Neural-network predictions.

STe3Th4 (space group P-6m2, no. 187) by ML-r²SCAN -> elastic constant (C44) 57.5 GPa